Estimates, from a fitted model

For each compound: ML-estimated band gap [eV]; ML-estimated fusion temperature [kelvin]; ML-estimated volume per atom [Å³]; ML-estimated total thermal conductivity [W m⁻¹ K⁻¹]
K0.7AgH5.3C6ClO4: 3.38 522 11.69 1.20
DyHf3Zr10ClO27: 5.24 2385 12.05 2.51
Mg5SrSe6: 3.64 1680 23.0 2.10
In8Te13.32S1.68 (space group C2/c): 1.02 892 33.0 0.57
Cs2Na12Mn5Sb2P6: 0.83 1072 24.6 1.39
Ca2Al3AgSnO9: 4.34 1693 12.31 1.77
EuY2Te4: 1.20 1647 33.2 1.07
LiNi2Y3O7: 3.22 2072 11.49 3.15
K2SrGeSe4: 2.75 1181 29.3 1.00
Rb3Ag9OsSe8: 0.80 967 25.3 0.261
Ga4Se3: 1.37 958 23.0 1.58
TbCd3P3: 1.00 1308 22.9 2.78
Ba2Mg0.5In0.5Si3 (space group Fddd): 0.36 1363 27.5 1.11
Si3P4: 1.33 1386 19.05 12.0
In2Se2.4S0.6: 1.73 1169 27.6 1.19
Zn0.75Co0.25Mg2O4: 2.79 1703 10.22 6.0